Sc2CeO4 (space group Fd-3m) by ML-DFT-r2SCAN => CIELAB lightness 38.5